| crystal | space group | functional | r2SCAN-calculated gap including spin-orbit effects [eV] |
|---|---|---|---|
| FrSnClF₂ | P2₁/m | ML-r²SCAN + spin-orbit coupling | 3.73 |
| PbAmI₄ | C2/m | ML-r²SCAN + spin-orbit coupling | 0.18 |
| Sr₃ScAs₃ | P2₁/c | ML-r²SCAN + spin-orbit coupling | 1.77 |
| C₁₁H₁₇NO₉Co | P1 | ML-r²SCAN + spin-orbit coupling | 1.94 |
| Rb₄SnS₄ | P4̄3n | ML-r²SCAN + spin-orbit coupling | 3.02 |
| AlTeAuSe | C2 | ML-r²SCAN + spin-orbit coupling | 1.57 |
| C5H9NO2 | P-1 | ML-r²SCAN + spin-orbit coupling | 4.81 |
| C₁₃H₁₆FN₅O₂Te₂ | P1̄ | ML-r²SCAN + spin-orbit coupling | 2.23 |
| Ba₃Ca₃As₄P₂ | P6̄2m | ML-r²SCAN + spin-orbit coupling | 0.37 |
| KNa₂Li₂Br₅ | C2/m | ML-r²SCAN + spin-orbit coupling | 4.98 |
| Na₂ZrTeO₆ | Fm3̄m | ML-r²SCAN + spin-orbit coupling | 3.56 |
| Y₂Zr₃O₉ | Pnma | ML-r²SCAN + spin-orbit coupling | 3.63 |
| AlTaI₈ | Cmcm | ML-r²SCAN + spin-orbit coupling | 1.08 |
| sodium iodate | R3 | ML-r²SCAN + spin-orbit coupling | 3.67 |
| La2Pd2S5 | P42/m | ML-r²SCAN + spin-orbit coupling | 1.04 |
| Hg₂GeO₄ | Fddd | ML-r²SCAN + spin-orbit coupling | 1.39 |